Estimates, from a fitted model

# ML-estimated band gap [eV]; ML-estimated Debye temperature [K]
Ag2ZnSi0.2Ge0.8Se4: 1.76 200
Lu7RbSe11: 1.82 200
tetragonal Bi4BrN2.85Lu0.15O4 (P4/nmm, #129): 1.73 220
Sr1.764H2.1496I0.3793F: 3.99 310
Cs2Sb2PtBr6Cl10: 1.80 120
BaTe3Sn: 0.52 150
Rb2LiAlI6: 3.83 110
Cr1.95Cu0.1S2.9: 1.01 390
GdTmO3: 5.80 400
CoRhS3: 0.42 400
Lu0.95Er0.05PO4: 8.57 490
CuGd(PTe3)2: 0.90 160
BaV2SO8: 1.94 360
LiMn2Te4Ga: 1.76 180
Al0.1In0.9Sb: 0.40 210
Ca3BH3O6: 6.09 440
Tl3AuS2: 1.32 100
Hg2GeS4: 2.18 190
tetragonal Ag2FeGeSe4 (I-42m, #121): 1.27 190
cubic Pm0.5Fe1.5O3 (Im-3m, #229): 1.84 490
CeGa0.4Na2S7Sb1.6: 1.75 230
Tl2CdGeSe4: 1.46 150
Cs3Bi1.68Sb0.32Br9: 2.52 120
Cd0.8Co0.2S: 2.24 230
Ga0.78In1.22Se3: 2.08 200
Ca0.7Ba0.3TiSiO5: 3.58 570
Cr3Sn3Sb2Se3S12: 1.10 250
Ce4S4Se3: 1.32 260
K2La2Sb2Se9: 1.48 180
Cs6PSe5Cl: 2.57 120
Cs2IrO3: 0.69 180
Tl2SeO6: 2.32 260